ML-HSE06 gives Cs4KRbTb2Cl12 (No. 225) (remark: 4f levels left out) a predicted energy band gap of 6.45 eV.
ML-HSE06 predicts that Cu4BiS5 (No. 79) has a predicted energy band gap of 0.00 eV.
ML-HSE06 predicts that Ta2WTe2O14 (No. 12) has a predicted energy band gap of 3.47 eV.
ML-DD-r2SCANH with spin-orbit coupling gives Cd3Be2TeSe4 (Imm2) a predicted energy band gap of 2.08 eV.
ML-HSE06 gives LaCoIrGe2 (P4/nmm) a predicted energy band gap of 0.00 eV.
ML-HSEsol gives Zn8Ge8NiSb15 (No. 5) a predicted energy band gap of 0.04 eV.
ML-DD-r2SCANH with spin-orbit coupling gives Mg2SnGeP4 (No. 82) a predicted energy band gap of 2.43 eV.
ML-HSE06 predicts that SnN2O6 (No. 11) has a predicted energy band gap of 4.08 eV.